Estimated by a model fitted to DFT

Calculations on titanium carbide (100) (Fm-3m)/Nb2Se(100) (C2/m) with ML-r²SCAN+rVV10 yield an interfacial work of separation of 2 J/m².

With ML-r²SCAN+rVV10, we obtain for vanadium(110) (Im-3m)/potassium triselenide (010) (Cmc21) (remark: this method failed a lab check: work of separation) an interfacial work of separation of 3.2 J/m².

Calculations on nickel antimonide (10-10) (P63/mmc)/thallium fluoride (001) (Pbcm) with ML-r²SCAN+rVV10 (remark: this method failed a lab check: work of separation) yield an interfacial work of separation of 0.3 J/m².

With ML-r²SCAN+rVV10, we obtain for nickel(111) deposited on barium tungstate (101) (scheelite type) (remark: this method failed a lab check: a work of adhesion's change between two substrates) an interfacial work of separation of 0.7 J/m².

Calculations on chromium antimonide (10-10) (P63/mmc)/boron(11-20) (R-3m) with ML-r²SCAN+rVV10 (remark: this method failed a lab check: work of separation) yield an interfacial work of separation of 1.8 J/m².

Calculations on cadmium sulfide (100) (F-43m)/barium orthoplumbate (001) (I4/mmm) with ML-r²SCAN+rVV10 yield an interfacial work of separation of 0.8 J/m².

With ML-r²SCAN+rVV10, we obtain for iron monoboride (110) (Pnma)/Ni3Sn4(001) (C2/m) an interfacial work of separation of 2.8 J/m².

With ML-r²SCAN+rVV10, we obtain for ScPt3(110) (Pm-3m)/lithium nitride (10-10) (P6/mmm) (remark: this method failed a lab check: work of separation) an interfacial work of separation of 2.4 J/m².

With ML-r²SCAN+rVV10, we obtain for yttrium(0001) deposited on Mg-terminated magnesium diboride (0001) (aluminium diboride type) (remark: this method has passed no lab check, and failed one on pairs that react) an interfacial work of separation of 2 J/m².

Calculations on PdGa(111) (P213)/V3Sb(100) (Pm-3n) with ML-r²SCAN+rVV10 yield an interfacial work of separation of 3.3 J/m².

Calculations on aluminum fluoride (10-11) (R-3c)/chromia(0001) (R-3c) with ML-r²SCAN+rVV10 yield an interfacial work of separation of 1.2 J/m².

Calculations on dysprosium(0001) (P63/mmc)/magnesium hydride (100) (P42/mnm) with ML-r²SCAN+rVV10 (remark: this method failed a lab check: work of separation) yield an interfacial work of separation of 1.6 J/m².

Calculations on platinum manganese (110) (P4/mmm)/MnIr(110) (P4/mmm) with ML-r²SCAN+rVV10 yield an interfacial work of separation of 4.8 J/m².

Calculations on rhenium(10-10) (P63/mmc)/gallium nitride (11-20) (P63mc) with ML-r²SCAN+rVV10 (remark: this method failed a lab check: work of separation) yield an interfacial work of separation of 2.8 J/m².

With ML-r²SCAN+rVV10, we obtain for niobium triselenide (10-1) (P21/m)/titanium disilicide (021) (Cmcm) an interfacial work of separation of 0.7 J/m².

Calculations on I-4 Ni3P(101) on Fm-3m Ag(111) with ML-r²SCAN+rVV10 yield an interfacial work of separation of 2.2 J/m².

Calculations on gallium(010) deposited on dinickel boride (101) (CuAl2 type) with ML-r²SCAN+rVV10 (remark: this method has passed no lab check, and failed one on pairs that react) yield an interfacial work of separation of 3.3 J/m².

Calculations on platinum(100) (Fm-3m)/ruthenium aluminide (100) (Pm-3m) with ML-r²SCAN+rVV10 yield an interfacial work of separation of 4.8 J/m².

Calculations on Ti2AlN(0001) (P63/mmc)/iron(II,III) oxide (111) (Fd-3m) with ML-r²SCAN+rVV10 yield an interfacial work of separation of 4.3 J/m².

Calculations on erbium(10-11) (P63/mmc)/Pt2Ge3(100) (Pnma) with ML-r²SCAN+rVV10 yield an interfacial work of separation of 3.9 J/m².

With ML-r²SCAN+rVV10, we obtain for P-3m1 La2O3(01-11) on P42/mnm TiO2(100) an interfacial work of separation of 1.3 J/m².

Calculations on titanium(0001) (P63/mmc)/LaMg(110) (Pm-3m) with ML-r²SCAN+rVV10 yield an interfacial work of separation of 2.6 J/m².

With ML-r²SCAN+rVV10, we obtain for P63/mmc NiSb(10-10) on P4/nmm NdOBr(001) (remark: this method failed a lab check: work of separation) an interfacial work of separation of 0.2 J/m².

With ML-r²SCAN+rVV10, we obtain for zirconium monosilicide (111) (Cmcm)/tantalum diboride (10-11) (P6/mmm) an interfacial work of separation of 2.5 J/m².